Machine-learning estimates, not calculations

1. wurtzite GaN, F_i-Li_i pair: estimated HSE06 binding energy, neutral complex from neutral partners 3.43 eV
2. m-hafnia, vanadium interstitial paired with a lanthanum atom occupying a hafnium lattice site: surrogate DFT-HSE06 binding energy (positive if they attract) (La_Hf(-1) + vanadium_i(+3) → La_Hf–vanadium_i(+2)) 0.97 eV